Properties predicted by machine learning for materials that may not exist:

ML-r²SCAN+U shifted to the HSE06 gap gives BaTlP3O9 (R3) an energy at which direct absorption first reaches 1 per micrometre of 6.2 eV.

ML-DFT (r2SCAN) gives AuIrCaSi2 (I-4m2) a g(EF) of 0.49 per eV per atom.